Rough figures, taken from calculations and perturbed at random

When the C$_\text{N}$–Si$_\text{B}$ pair in h-BN [P6$_{3}$/mmc] is calculated with approximate HSE06, the association energy (positive = bound) for C$_\text{N}^{1-}$ + Si$_\text{B}^{1+}$ -> (C$_\text{N}$-Si$_\text{B}$)$^{0}$ is 1.37 eV.